ML-hybrid DFT (HSE06) gives ScIn2F6 (P-1) a predicted band gap of 2.2 eV.
ML-hybrid DFT (HSE06) predicts that Ba(NO2)2·H2O (P6_5) has a predicted band gap of 4.9 eV.
ML-hybrid DFT (HSE06) predicts that AlTlCdHgTe4 (I-42m) has a predicted band gap of 1.4 eV.
ML-hybrid DFT (HSE06) predicts that AsInO6Si (P-31c) has a predicted band gap of 4.6 eV.
ML-HSE06 with spin-orbit coupling predicts that Ag2GeSTe3Zn (Cm) has a predicted band gap of 0.5 eV.
ML-hybrid DFT (HSE06) predicts that Pr3CCl5 (C2/c) (remark: 4f levels left out) has a predicted band gap of 2.9 eV.
ML-hybrid DFT (HSE06) gives C13H19NO4 (P21/c) a predicted band gap of 4.7 eV.
ML-hybrid DFT (HSE06) gives Cl6Ga2I2Mg (P-3) a predicted band gap of 3.9 eV.
ML-hybrid DFT (HSE06) gives sulfur trioxide (SO3) (Pm) a predicted band gap of 7.1 eV.
ML-hybrid DFT (HSE06) predicts that La3N11Sb2W3 (R-3) has a predicted band gap of 2.2 eV.
ML-hybrid DFT (HSE06) predicts that Rb12CrRh3F28 (Immm) has a predicted band gap of 1.3 eV.
ML-hybrid DFT (HSE06) gives Ge2N6Sr5 (C2/c) a predicted band gap of 2.5 eV.
ML-hybrid DFT (HSE06) predicts that Au3Ca6Ni3O20Te (P2_1/c) has a predicted band gap of 1.2 eV.
ML-hybrid DFT (HSE06) predicts that Al3Co2InO11Sr2 (I-42m) has a predicted band gap of 3.7 eV.
ML-hybrid DFT (HSE06) predicts that O8PaTiV2 (I-4) has a predicted band gap of 1.7 eV.
ML-GW (G₀W₀@r2SCAN) predicts that AgTe3TlZr (P-4m2) has a predicted band gap of 1.1 eV.
ML-hybrid DFT (HSE06) predicts that CrS8Sc3Zr3 (P2_1/m) has a predicted band gap of 0.0 eV.
ML-hybrid DFT (HSE06) gives Ag3Ga3Se8Sn (P4mm) a predicted band gap of 1.0 eV.
ML-hybrid DFT (HSE06) gives Ca2PdO4 (Pmc21) a predicted band gap of 2.1 eV.
ML-hybrid DFT (HSE06) predicts that Ti4Co4SnSb3H (Cm) has a predicted band gap of 1.2 eV.
ML-hybrid DFT (HSE06) predicts that AuCuAl2Se4 (I-42m) has a predicted band gap of 1.4 eV.
ML-hybrid DFT (HSE06) gives Te2SeO6 (I4/m) a predicted band gap of 3.2 eV.
ML-DD-RSH-CAM with spin-orbit coupling gives C13H13NO2S (P-1) a predicted band gap of 5.5 eV.
ML-hybrid DFT (HSE06) predicts that ordered Mg0.5Hg0.5Al2As2Te (Pmc2_1) has a predicted band gap of 1.9 eV.